Surrogate-model predictions

Within ML-predicted r2SCAN+rVV10, a P4/mmm NbRu(101)/Fm-3m Cu(110) stack is found to have a W_sep of 3.8 J/m².